Estimated by a model fitted to DFT

At the surrogate r2SCAN+rVV10 level, tetragonal NbP(001)/cubic Fe4N(100) shows a work of interfacial separation of 4.47 J m-2.
According to surrogate r2SCAN+rVV10, 2H-AgAlO2(10-10)/cubic SiGe(110) has a work of interfacial separation of 1.08 J m-2.
At the surrogate r2SCAN+rVV10 level, orthorhombic Ag2BaSnS4(010)/orthorhombic AgCuS(010) shows a work of interfacial separation of 0.74 J m-2.
At the surrogate r2SCAN+rVV10 level, tetragonal K2PtCl4(100)/rhombohedral TlErS2(0001) shows a work of interfacial separation of 0.36 J m-2.
At the surrogate r2SCAN+rVV10 level, hexagonal ZnO(0001)B/orthorhombic SrZnO2(001) shows a work of interfacial separation of 1.81 J m-2.
At the surrogate r2SCAN+rVV10 level, cubic Co2MnGa(100)/cubic Cu3TaS4(100) (remark: this method failed a lab check: work of separation) shows a work of interfacial separation of 1.65 J m-2.
According to surrogate r2SCAN+rVV10, Be(0001) on a Co-terminated FeSi-structured CoSi(111) substrate (remark: this method has passed no lab check, and failed one on pairs that react) has a work of separation (WoS) of 2.92 J m-2.
According to surrogate r2SCAN+rVV10, bcc Nb(110)/cubic SrPd2(111) has a work of interfacial separation of 2.39 J m-2.
According to surrogate r2SCAN+rVV10, cubic NdSe(100)/tetragonal W2B(101) has a work of interfacial separation of 2.32 J m-2.
According to surrogate r2SCAN+rVV10, cubic PbSe(100)/trigonal BaMg2As2(10-11) has a work of interfacial separation of 0.78 J m-2.
At the surrogate r2SCAN+rVV10 level, hexagonal Ta5N6(0001)/cubic YbHg(110) shows a work of interfacial separation of 2.26 J m-2.
According to surrogate r2SCAN+rVV10, rock-salt LiF(100)/pyrite-type RuTe2(110) has a work of interfacial separation of 0.2 J m-2.